The ML-estimated band gap energy of In1.74Ga0.26HgSe4 is 1.2 eV at ambient temperature.